Compound; Symmetry; Theory; Permittivity at 633 nm (ε1)
Ba2Ge2Ga; Immm, orthorhombic; ML-DFT-r2SCAN; 5.7
MnAlGe2; R3m; ML-DFT-r2SCAN; 6.9
Al2Pt3Y; Cmmm, orthorhombic; ML-DFT-r2SCAN; -5.4
La4HfZn3Ir2; Ia-3; ML-DFT-r2SCAN; -5.5
Al6AuNiCr2; P4mm, tetragonal; ML-DFT-r2SCAN; 5.6
Zn4Ag2Sc3; C2/m, monoclinic; ML-DFT-r2SCAN; -6.6
CoZr5Sb2; I4/mcm, tetragonal; ML-DFT-r2SCAN; 0.5
GaZnIrHf; C2/m, monoclinic; ML-DFT-r2SCAN; 3.7
ZnCaSr; P4/mmm, tetragonal; ML-DFT-r2SCAN; -9.9
Pd4IrZnMg8; R-3m, rhombohedral; ML-DFT-r2SCAN; -12.4
Zn6Fe2Ge3; P-62m, hexagonal; ML-DFT-r2SCAN; 7.5
ZnCo2Ti; Fm-3m, cubic; ML-DFT-r2SCAN; 8.3
CoCr3As4; P2/m, monoclinic; ML-r2SCAN+rVV10; 4.8
Al3Co3La; P4/nmm, tetragonal; ML-DFT-r2SCAN; -2.2
Ga2Fe2LaC; P4/mmm, tetragonal; ML-DFT-r2SCAN; 2.3
Sn4YLa7Ba8; Pmm2, orthorhombic; ML-DFT-r2SCAN; -1.2
Sc18SiSn2Te6P6Se3; P1, triclinic; ML-DFT-r2SCAN; 6.1
Cu14AgPd; P4/mmm, tetragonal; ML-DFT-r2SCAN; -12.3
V5PdC3; C2/m, monoclinic; ML-DFT-r2SCAN; -1.4
In2Na4Ba; R-3m, rhombohedral; ML-DFT-r2SCAN; -5.2
Ti5NiSn2; I4/mcm; ML-DFT-r2SCAN; 1.9
TcNb15C16; I4mm, tetragonal; ML-DFT-r2SCAN; -2.0
Sn2Au3Nd2; R-3m, rhombohedral; ML-DFT-r2SCAN; -1.4
MoIr3; I4/mmm; ML-DFT-r2SCAN; 1.7